According to ML-RPBE, Pd2Sc (130) (space group Immm, orthorhombic) has a DFT (RPBE) adsorption energy for H* of -0.37 eV.
According to ML-r2SCAN meta-GGA, Dy2BaSe4 (space group Pnma, orthorhombic) (temperature: 300) has an isotopically pure average lattice thermal conductivity at 300 K (r2SCAN, BTE) of 2.28 W/mK.
At the ML-r2SCAN, quasi-harmonic to first order level, Ag2SiTe3 (space group I-4, tetragonal) shows a mean linear thermal expansion coefficient at 300 K from r2SCAN of 8.3 10⁻⁶/K.
At the ML-r2SCAN meta-GGA level, Ga3Ti5 (104) (space group P4/mmm, tetragonal) shows an E_vac − EF of 4.36 eV.
At the ML-r2SCAN meta-GGA level, Fe13In3Zn5Sc (21-30) (space group P63, hexagonal) shows a γ_surf of 1.57 J m-2.
At the ML-r2SCAN+rVV10 with HSE06 band edges level, Fm-3m Co2FeGa(100) on Cmc21 Si2N2O(010), fit 2 (remark: this method failed a lab check) shows a ΦBn of 4.05 eV.
At the ML-r2SCAN with HSE06's shift level, amorphous Ba86Te14 oxide (remark: a learned potential made the glass; this method failed a lab check) shows an estimated Tauc gap of 3.58 eV.
At the ML-r2SCAN meta-GGA level, amorphous 38.9In2O3·31.9SiO2·29.2GeO2 (remark: a learned potential made the glass) shows a DC dielectric constant of 11.2.